A fitted model's guesses for materials that may not exist:

ML-r2SCAN+rVV10 with HSE06 band edges run on Sr₂AuSb in No. 225, Sn atom occupying a Sb lattice site (Sn_Sb) (remark: further charges may be stable) finished: acceptor level (0/−) above E_v = 0.0 eV
ML-r2SCAN with HSE06 band edges run on walstromite (BaCa₂Si₃O₉), N atom occupying an O lattice site (N_O) (remark: further charges may be stable) finished: acceptor level (0/−) above E_v = 2.2 eV
ML-hybrid DFT (HSE06) run on Sr₅P₈ in No. 12, C atom occupying a P lattice site (C_P) (remark: further charges may be stable) finished: acceptor level (0/−) above E_v = 0.7 eV
ML-r2SCAN with HSE06 band edges run on ZrPBrO₆ in No. 43, O vacancy (V_O) (remark: further charges may be stable) finished: acceptor level (0/−) above E_v = 3.9 eV
ML-hybrid DFT (HSE06) run on PdSe₂O₅ in No. 15, O interstitial (Oᵢ) (remark: further charges may be stable) finished: acceptor level (0/−) above E_v = 1.3 eV
ML-r2SCAN with HSE06 band edges run on Lu2Ge2O7 in Fd-3m, O vacancy (remark: further charges may be stable) finished: acceptor level (0/−) above E_v = 5.1 eV
ML-DD-RSH-CAM run on Zn₄(P₂S₆)₃ in No. 12, Br atom occupying a S lattice site (Br_S) (remark: further charges may be stable) finished: acceptor level (0/−) above E_v = 2.2 eV
ML-hybrid DFT (HSE06) run on gallium sesquiselenide in No. 9, Mg atom occupying a Ga lattice site (Mg_Ga) (remark: further charges may be stable) finished: acceptor level (0/−) above E_v = 0.4 eV